Neural-network predictions for known or invented materials (not calculations).

crystal; symmetry; system; method; remark; formation energy with Fermi level at valence band top (charge +2) [eV]
Hf2N2Se; Immm; Se vacancy, in the growth that favours it most; ML-r2SCAN with HSE06 band edges; further charges may be stable; -0.3
SrSnS3; Pnma; Sr vacancy, under the most favorable growth conditions for the defect; ML-r2SCAN with HSE06 band edges; further charges may be stable; 0.7
ZnBe3Te4; P-43m; Cr atom occupying a Zn lattice site, under the most favorable growth conditions for the defect; ML-r2SCAN with HSE06 band edges; further charges may be stable; 1.4
Zn2Si2Sb3P; C2; Si vacancy, in the growth that favours it most; ML-r2SCAN with HSE06 band edges; further charges may be stable; 1.8
Ba2BiInSe5; Cmc21; Ca on In's site, in the growth that favours it most; ML-r2SCAN+rVV10 with HSE06 band edges; further charges may be stable; 1.1
CdMgTe2; R3m; Te-on-Cd antisite defect, under the most favorable growth conditions for the defect; ML-r2SCAN+rVV10 with HSE06 band edges; further charges may be stable; 0.8
In2AsP; I-42d; As-on-In antisite defect, under the most favorable growth conditions for the defect; ML-r2SCAN+rVV10 with HSE06 band edges; further charges may be stable; 0.6
SrSi6N8; Imm2; O atom occupying a N lattice site, under the most favorable growth conditions for the defect; ML-r2SCAN with HSE06 band edges; further charges may be stable; -2.3
Zn3(AsO4)2; P21/c; Zn on As's site, in the growth that favours it most; ML-r2SCAN with HSE06 band edges; further charges may be stable; 2.8
MgP2O6; C2/c; C atom occupying an O lattice site, under the most favorable growth conditions for the defect; ML-r2SCAN with HSE06 band edges; further charges may be stable; 0.1
Hf3ThO8; P1; O interstitial, under the most favorable growth conditions for the defect; ML-r2SCAN with HSE06 band edges; further charges may be stable; 1.5
Ca3TeO6; P-1; Ca vacancy, under the most favorable growth conditions for the defect; ML-r2SCAN with HSE06 band edges; further charges may be stable; 1.9
AgCu2PS4; Pmn21; vanadium atom occupying a Cu lattice site, under the most favorable growth conditions for the defect; ML-r2SCAN with HSE06 band edges; further charges may be stable; 0.8
FeAsS; P21/c; P atom occupying a S lattice site, under the most favorable growth conditions for the defect; ML-r2SCAN with HSE06 band edges; further charges may be stable; 0.3
RbDyO2; R-3m; P on O's site, in the growth that favours it most; ML-r2SCAN with HSE06 band edges; further charges may be stable; 0.5
ZnS; F-43m; Zn vacancy, under the most favorable growth conditions for the defect; ML-r2SCAN with HSE06 band edges; further charges may be stable; 1.7
cubic ZrOS; -; Fe atom occupying a Zr lattice site, under the most favorable growth conditions for the defect; ML-r2SCAN with HSE06 band edges; further charges may be stable; 2.7
La4Y2TeW2O18; P212121; O interstitial, under the most favorable growth conditions for the defect; ML-r2SCAN with HSE06 band edges; further charges may be stable; -0.1
Ca2TiSnSi2O10; P-1; Cr atom occupying a Si lattice site, under the most favorable growth conditions for the defect; ML-r2SCAN with HSE06 band edges; further charges may be stable; -2.5
KEuPO4; Pnma; O vacancy, under the most favorable growth conditions for the defect; ML-r2SCAN with HSE06 band edges; further charges may be stable; -0.5
Mg2V2O7; P-1; Ti on V's site, in the growth that favours it most; ML-r2SCAN with HSE06 band edges; further charges may be stable; 0.2
ZnCdTe2; P3m1; Te-on-Cd antisite defect, under the most favorable growth conditions for the defect; ML-r2SCAN+rVV10 with HSE06 band edges; further charges may be stable; 1.1
BiB3O6; Ibam; Bi vacancy, under the most favorable growth conditions for the defect; ML-r2SCAN with HSE06 band edges; further charges may be stable; 3.9
CaAlO(BO3); Ccc2; Be on B's site, in the growth that favours it most; ML-r2SCAN with HSE06 band edges; further charges may be stable; 0.9